Machine-learning estimates, not calculations

At the ML-r2SCAN+rVV10 level, P-3m1 SnSe2(0001) on C2/m Sc2Si2O7(110) shows a work of separation of 0.32 J m-2.